Neural-network predictions (not first-principles results):

With ML-r²SCAN with HSE06 band edges, we obtain for Zr$_3$Ga$_2$ on 3C-SiC(110) (remark: this method failed a lab check) a Schottky barrier height for electrons of 0.48 eV.
Calculations on the GaAs$_{1-x}$Sb$_x$ (x = 0.375)–In$_{0.3125}$Al$_{0.6875}$As$_{0.75}$P$_{0.25}$ heterointerface, coherently strained to (110)-oriented Ge with ML-HSE06 + SOC (remark: this method failed a lab check) yield a valence band offset ΔE$_v$ (positive if lower in In$_{0.3125}$Al$_{0.6875}$As$_{0.75}$P$_{0.25}$) of 0.93 eV.
Calculations on 25.9La$_2$O$_3$–40.3PbO–18Nb$_2$O$_5$–15.8GeO$_2$ glass (mol%) with ML-r²SCAN+rVV10 (remark: a learned potential made the glass) yield an energy of formation of -2.79 eV/atom.
With ML-r²SCAN+rVV10, we obtain for RbSb5S8 (Cm) a predicted band gap of 1.49 eV.
Calculations on amorphous Zr70Y30 oxide with ML-r²SCAN+rVV10 (remark: a learned potential made the glass) yield an energy of formation of -3.74 eV/atom.
Calculations on the (10-11) surface of Sr2NH (R-3m) (from the bulk band edges) with ML-HSE06 yield a valence band maximum below the vacuum level of 2.85 eV.
With ML-r²SCAN+rVV10, we obtain for amorphous Ge69Nb17Si14 oxide (remark: a learned potential made the glass) an elastic modulus of 47.3 GPa.
With ML-r2SCAN, we obtain for Na2Al3Zn2B3O12 (C2/c) an electronic contribution to the dielectric constant of 2.56.
Calculations on Sr7Pb2Zn7O16 (P-42m) with ML-r²SCAN+U yield a bulk modulus B$_0$ of 101 GPa.
With ML-r²SCAN+rVV10, we obtain for the LaPb$_3$(100)/NaCl(100) interface (remark: this method failed a lab check) a work of separation of 0.40 J/m^2.
Calculations on monolayer BiOBr on Ta2Se with ML-r²SCAN+rVV10 yield a work per unit area to rigidly separate the interface of 0.27 J/m^2.
With ML-r2SCAN, we obtain for 68.5HfO$_2$–22.8SiO$_2$–8.7La$_2$O$_3$ glass (mol%) (remark: a learned potential made the glass) a static relative permittivity of 16.1.
With ML-r²SCAN+U, we obtain for a (110)-oriented cubic Ba2 Mn1 O6 Te1 surface (Fm$\bar{3}$m, cubic) (from the bulk band edges) a valence band maximum below the vacuum level of 5.29 eV.
Calculations on rhombohedral Fe1 Ga2 O6 Zn1 (R$\bar{3}$, rhombohedral) with ML-r²SCANh yield an E$_f$ of -1.72 eV/atom.
With ML-r2SCAN, we obtain for a (01$\bar{1}$3)-oriented trigonal Al2 O9 Sr3 W1 surface (P$\bar{3}$m1, trigonal) a surface formation energy of 1.37 J/m^2.
With ML-r2SCAN, we obtain for a W$_3$Os gate electrode on amorphous SiO$_2$ (remark: a learned potential made the glass) an unrelaxed W$_{ad}$ of 1.72 J/m^2.
Calculations on Si-terminated RuSi(111) covered by Rh(001) with ML-r²SCAN+rVV10 (remark: this method failed a lab check) yield a work of separation of 4.49 J/m^2.
Calculations on Th2H2PoSe2 (R-3m) with ML-r²SCAN+rVV10 yield an E$_f$ of -1.35 eV/atom.
Calculations on Sc2Al2GaTe6Se (P-1) with ML-r2SCAN yield a bulk modulus B$_0$ of 19.5 GPa.
Calculations on the (100) surface of AlSbO4 (Cmmm) with ML-r2SCAN yield a surface formation energy of 1.42 J/m^2.
Calculations on orthorhombic Ni4 Pb3 Sb1 (Pmmn, orthorhombic) with ML-r2SCAN yield a rigidity modulus of 38.7 GPa.
Calculations on a (100)-oriented monoclinic As1 Co1 surface (P2$_1$/c, monoclinic) with ML-r2SCAN yield a surface formation energy of 0.92 J/m^2.
Calculations on K2Ga2Ni8PbO13 (Cmcm) with ML-HSE06 with spin-orbit coupling yield a predicted band gap of 3.10 eV.
Calculations on triclinic C$_{11}$H$_8$BrNO$_3$ (P$\bar{1}$, triclinic) with ML-r2SCAN yield a static k value of 4.30.
With ML-r2SCAN, we obtain for orthorhombic Mg6 Pd5 Sb1 (Immm, orthorhombic) a rigidity modulus of 25.1 GPa.
Calculations on a neutral V$_\text{Se}$ center in rhombohedral As2 Li8 Mg2 Se3 (R$\bar{3}$m, rhombohedral) (Se-rich conditions) with ML-r²SCAN+rVV10 yield an energy of formation of 5.19 eV.
Calculations on Br on S's site in PtS2 (R-3m) with ML-r²SCAN+rVV10 with HSE06 band edges (remark: further charges may be stable) yield a transition level ε(0/−) measured from the VBM of 1.82 eV.
With ML-r2SCAN, we obtain for a (120)-oriented tetragonal Fe1 Pt4 surface (I4/m, tetragonal) a vacuum work function of 5.04 eV.
Calculations on TaMn6Pd (Amm2) with ML-r2SCAN yield a bulk modulus B$_0$ of 102 GPa.
With ML-r²SCAN+rVV10, we obtain for monoclinic S10 Sc6 Sn3 Te5 (Pc, monoclinic) a bulk modulus B$_0$ of 36.2 GPa.
With ML-r2SCAN, we obtain for a NiV gate electrode on amorphous ZrO$_2$ (remark: a learned potential made the glass; this method failed a lab check) an effective work function of the metal on the dielectric of 4.14 eV.
Calculations on orthorhombic Au2 Pd1 Zn4 (Cmmm, orthorhombic) with ML-r2SCAN yield a rigidity modulus of 32.9 GPa.